Estimates for ideal, clean interfaces

| compound | theory | remark | result |
|---|---|---|---|
| cubic La(111)/C40 TaGe2(0001) | ML-predicted r²SCAN+rVV10 | - | ideal work of separation (W_sep) 2.8 J/m² |
| WC-type ZrTe(10-10)/tetragonal NaMgAs(001) | ML-predicted r²SCAN+rVV10 | this method failed a lab check: work of separation | ideal work of separation (W_sep) 0.34 J/m² |
| hexagonal Ru(0001)/cubic Sc3InN(110) | ML-predicted r²SCAN+rVV10 | - | ideal work of separation (W_sep) 2.94 J/m² |
| orthorhombic PtO2(010)/cubic Li3Sb(110) | ML-predicted r²SCAN+rVV10 | - | ideal work of separation (W_sep) 3.54 J/m² |
| rock-salt InTe(100)/L21 Co2MnAl(110) | ML-predicted r²SCAN+rVV10 | - | ideal work of separation (W_sep) 1.61 J/m² |
| Re(0001)/SrO-terminated cubic perovskite-type SrTiO3(001) | ML-predicted r²SCAN+rVV10 | this method failed a lab check: a work of adhesion's change between two substrates | separation work 0.82 J/m² |
| WC-type MoP(10-10)/rhombohedral Bi3Se4(0001) | ML-predicted r²SCAN+rVV10 | - | ideal work of separation (W_sep) 0.69 J/m² |
| Im-3m W(111) on P-3m1 CaMg2As2(0001) | ML-predicted r²SCAN+rVV10 | this method failed a lab check: work of separation | ideal work of separation (W_sep) 2.9 J/m² |
| orthorhombic ScGe(010)/monoclinic Bi2Se3O10(100) | ML-predicted r²SCAN+rVV10 | this method failed a lab check: work of separation | ideal work of separation (W_sep) 2.3 J/m² |
| L21 Co2FeSi(100)/cubic Si(111) | ML-predicted r²SCAN+rVV10 | this method failed a lab check: work of separation | ideal work of separation (W_sep) 3.4 J/m² |
| rhombohedral InSe(0001)/orthorhombic SrZnO2(001) | ML-predicted r²SCAN+rVV10 | - | ideal work of separation (W_sep) 0.45 J/m² |
| orthorhombic Ni2Ge(001)/orthorhombic FeP2(010) | ML-predicted r²SCAN+rVV10 | this method failed a lab check: work of separation | ideal work of separation (W_sep) 3.38 J/m² |
| tetragonal PrOCl(001)/tetragonal Cu2CdGeSe4(001) | ML-predicted r²SCAN+rVV10 | - | ideal work of separation (W_sep) 0.41 J/m² |
| Pnma PbCl2(100) on R-3m AgScO2(01-12) | ML-predicted r²SCAN+rVV10 | - | ideal work of separation (W_sep) 0.59 J/m² |
| orthorhombic SrSn(111)/hexagonal Ti(0001) | ML-predicted r²SCAN+rVV10 | - | ideal work of separation (W_sep) 2.18 J/m² |
| I4/m Zr5Te4(110) on Fm-3m GdSb(100) | ML-predicted r²SCAN+rVV10 | - | ideal work of separation (W_sep) 1.14 J/m² |
| λ-LaBO3(101)/chalcopyrite CuBS2(101) | ML-predicted r²SCAN+rVV10 | - | ideal work of separation (W_sep) 0.95 J/m² |
| face-centered cubic Ni(111)/orthorhombic ScGe2(010) | ML-predicted r²SCAN+rVV10 | - | ideal work of separation (W_sep) 3.66 J/m² |
| orthorhombic CsPbBr3(010)/orthorhombic Rb2PtS2(001) | ML-predicted r²SCAN+rVV10 | - | ideal work of separation (W_sep) 0.52 J/m² |
| chalcopyrite AgAlTe2(110)/half-Heusler ZrCoBi(110) | ML-predicted r²SCAN+rVV10 | - | ideal work of separation (W_sep) 1.67 J/m² |
| C40 TaGe2(10-10)/tetragonal TiGa3(101) | ML-predicted r²SCAN+rVV10 | - | ideal work of separation (W_sep) 2.95 J/m² |
| rhombohedral NaErS2(0001)/tetragonal SrO2(001) | ML-predicted r²SCAN+rVV10 | - | ideal work of separation (W_sep) 0.4 J/m² |
| Im-3m V(110) on P6/mmm SrPd5(10-10) | ML-predicted r²SCAN+rVV10 | - | ideal work of separation (W_sep) 4.69 J/m² |
| orthorhombic antiperovskite Ba3GeO(010)/anti-PbCl2-type Cs2S(100) | ML-predicted r²SCAN+rVV10 | - | ideal work of separation (W_sep) 0.62 J/m² |